Estimated by a model fitted to DFT

{"formula": "rutile SnO2", "case": "Ge on Sn's site next to Nb on Sn's site", "xc": "ML-HSE06", "binding energy of the pair in charge state +2 [eV]": -0.17}
{"formula": "germanium", "case": "Sn_Ge-F_i complex", "xc": "estimated HSE06", "charge-conserving binding energy for Sn_Ge(0) + F_i(-1) → Sn_Ge–F_i(-1) [eV]": -0.01}